monoclinic SrNb₂O₆, single Nb ↔ Sr site swap, charge: 0
functional: ML-r2SCAN
energy cost of swapping two nearby atoms: 4.5 eV